Estimated by a model fitted to DFT

{"formula": "Pm-3m LuPd(100)/Pnma TiSi(001) interface", "xc": "ML-estimated r2SCAN+rVV10", "ideal work of separation [J m-2]": 2.78}
{"formula": "I4/mmm Gd2BiO2(001) on Cmcm LaRh(010)", "xc": "ML-estimated r2SCAN+rVV10", "ideal work of separation [J m-2]": 1.76}
{"formula": "Pnma Sr2Sn(100) on Pnma GdScO3(110)", "xc": "ML-estimated r2SCAN+rVV10", "ideal work of separation [J m-2]": 1.56}
{"formula": "Ba(110) on ZrC(110) (rock salt structure)", "xc": "ML-estimated r2SCAN+rVV10", "remark": "this method has passed no lab check, and failed one on pairs that react", "ideal work of separation [J m-2]": 2.04}